# Neural-network predictions for materials that may not exist (not simulated directly)

WPt$_{3}$ (R$\bar{3}$m), (10$\bar{1}$4) face | ML-r²SCAN | vacuum work function: 5.29 eV